A fitted model's guesses for real and hypothetical materials (not first-principles results)

crystal & symmetry & case & method & remark & result \\
\hline
triclinic HfCsPS$_5$ & P$\bar{1}$ & - & ML-r2SCAN+rVV10 & - & shear modulus G 9.7 GPa \\
Ag (111)/monolayer SnSe$_2$ & - & - & ML-r2SCAN+rVV10 with HSE06 band edges & this method failed a lab check & electron injection barrier 0.00 eV \\
interface of Al$_{0.4375}$Ga$_{0.5625}$As$_{0.3125}$P$_{0.6875}$ with AlAs (substrate: In$_{0.0625}$Ga$_{0.9375}$As(001)) & - & - & ML-HSE06+SOC & this method failed a lab check & conduction band discontinuity ΔE$_c$ (positive if higher in AlAs) 0.07 eV \\
non-crystalline B$_{0.42}$Ta$_{0.4}$Zr$_{0.18}$O$_x$ & - & - & ML-r2SCAN+rVV10 & a learned potential made the glass & Young's modulus E 76 GPa \\
orthorhombic CuBaO$_2$ & Cmcm & Ba vacancy hopping, ion charge: 2, path: the easiest & ML-r2SCAN+U on a learned potential's paths & - & migration barrier 1.41 eV \\
tetragonal Ga$_2$Gd$_5$Se & I4/mcm & - & ML-r2SCAN meta-GGA & - & B$_0$ 59 GPa \\
non-crystalline P$_{0.61}$Ge$_{0.2}$B$_{0.19}$O$_x$ & - & - & ML-r2SCAN meta-GGA & a learned potential made the glass & low-frequency dielectric constant 5.22 \\
monoclinic In$_4$Mg$_7$Ba$_3$(111) slab & C2/m & - & ML-r2SCAN meta-GGA & - & surface energy per unit area 0.62 J m⁻² \\
amorphous Au76Ga14Al10 oxide & - & - & ML-r2SCAN with HSE06's shift & a learned potential made the glass; this method failed a lab check & estimated band gap energy by the Tauc method 3.17 eV \\
monoclinic TeSe$_5$ & C2 & substitutional N on the Se site (NSe) & ML-HSE06 hybrid DFT & further charges may be stable & (1-/0) level relative to the valence band maximum 0.50 eV \\
LiScGa2Ni5Ge3 & R3m & - & ML-r2SCAN meta-GGA & - & resistivity ρ at 300 K 18.8 μΩ cm \\
Mo (110)/monolayer GaS & - & - & ML-r2SCAN+rVV10 with HSE06 band edges & this method failed a lab check & electron injection barrier 0.82 eV \\